ML-r²SCAN predicts that ZrMo₃C₂S₂ (P3m1) has a product of resistivity and electron mean free path along the least favourable axis of 42.4 ×10⁻¹⁶ Ω m².

ML-r²SCAN gives MgNiIn₄ (P6₃/mmc) a product of resistivity and electron mean free path along the least favourable axis of 15.2 ×10⁻¹⁶ Ω m².

ML-r²SCAN predicts that La₂Pd₃MnGa₄ (P-4m2) has a product of resistivity and electron mean free path along the least favourable axis of 43.6 ×10⁻¹⁶ Ω m².

ML-r²SCAN gives Mn3Co6Sn2Ge4Rh5 (P3m1) a product of resistivity and electron mean free path along the least favourable axis of 25.0 ×10⁻¹⁶ Ω m².

ML-r²SCAN predicts that Rh2GaZn4 (I4/mmm) has a product of resistivity and electron mean free path along the least favourable axis of 15.8 ×10⁻¹⁶ Ω m².

ML-r2SCAN+rVV10 predicts that Pd₂Ag₃TiSb₄ (P-4m2) has a product of resistivity and electron mean free path along the least favourable axis of 95 ×10⁻¹⁶ Ω m².

ML-r2SCAN+rVV10 gives La₃PtN (P4/mbm) a product of resistivity and electron mean free path along the least favourable axis of 24.2 ×10⁻¹⁶ Ω m².

ML-r²SCAN predicts that CaY₄VGe₂Pd₁₆ (P4/mmm) has a product of resistivity and electron mean free path along the least favourable axis of 53 ×10⁻¹⁶ Ω m².

ML-r²SCAN gives YTi₂GaSiSnN (Pmm2) a product of resistivity and electron mean free path along the least favourable axis of 51 ×10⁻¹⁶ Ω m².

ML-r²SCAN predicts that Y₂FeRhV₄ (Amm2) has a product of resistivity and electron mean free path along the least favourable axis of 40.0 ×10⁻¹⁶ Ω m².

ML-r²SCAN gives Au2IrPt6 (Fmmm) a product of resistivity and electron mean free path along the least favourable axis of 10.4 ×10⁻¹⁶ Ω m².

ML-r²SCAN gives BaRh₂In (R-3m) a product of resistivity and electron mean free path along the least favourable axis of 66 ×10⁻¹⁶ Ω m².

ML-r²SCAN predicts that HfTi₂Ga (P4/mmm) has a product of resistivity and electron mean free path along the least favourable axis of 20.6 ×10⁻¹⁶ Ω m².

ML-r²SCAN gives Hf3Ni2Ga4 (C2/m) a product of resistivity and electron mean free path along the least favourable axis of 24.9 ×10⁻¹⁶ Ω m².

ML-r²SCAN gives Sc₆Zn₆Te₂C₂N₃ (P4/m) a product of resistivity and electron mean free path along the least favourable axis of 67 ×10⁻¹⁶ Ω m².

ML-r²SCAN predicts that ThMg2Zn11Fe3Sn2 (R-3m) has a product of resistivity and electron mean free path along the least favourable axis of 37.6 ×10⁻¹⁶ Ω m².

ML-r²SCAN gives Zn₈Ga₃Ge₃ (Pmc2₁) a product of resistivity and electron mean free path along the least favourable axis of 31.3 ×10⁻¹⁶ Ω m².

ML-r²SCAN gives La3PtCu2In3 (P-62m) a product of resistivity and electron mean free path along the least favourable axis of 28.3 ×10⁻¹⁶ Ω m².

ML-r²SCAN gives HfFe₂Ir₈ (C2/m) a product of resistivity and electron mean free path along the least favourable axis of 21.8 ×10⁻¹⁶ Ω m².

ML-r²SCAN gives Sr₂Ni₄Zn₃Ga (R-3m) a product of resistivity and electron mean free path along the least favourable axis of 30.0 ×10⁻¹⁶ Ω m².

ML-r²SCAN gives Sc₃Pd₄Ga₄ (Immm) a product of resistivity and electron mean free path along the least favourable axis of 22.0 ×10⁻¹⁶ Ω m².

ML-r²SCAN gives Ti2Ni2Pt3 (C2/m) a product of resistivity and electron mean free path along the least favourable axis of 19.0 ×10⁻¹⁶ Ω m².

ML-r²SCAN gives La₃Cu₂Au₄ (C2/m) a product of resistivity and electron mean free path along the least favourable axis of 17.7 ×10⁻¹⁶ Ω m².

ML-r²SCAN gives CuZn₃ (R-3m) a product of resistivity and electron mean free path along the least favourable axis of 10.8 ×10⁻¹⁶ Ω m².